Properties predicted by machine learning for real and hypothetical materials (not calculations)

Q: What does ML-GGA-PBEsol give for RhDy2P (space group #225)?
A: The electrical resistivity at 300 K is 37.3 micro-ohm cm.

Q: What does ML-r²SCAN give for SnVAg6 (space group #38)?
A: The electrical resistivity at 300 K is 32.5 micro-ohm cm.

Task: estimate the ML-GGA-PBEsol result for V4TiC (space group #129).
Answer: electrical resistivity at 300 K 62 micro-ohm cm

Task: estimate the ML-r²SCAN result for Zn2Ga2Si4Pt3Au (space group #47).
Answer: electrical resistivity at 300 K 21.0 micro-ohm cm